- Ba2MnSbSe5 (P2_1, No. 4): ML-r²SCAN spin polarization of the current 91 %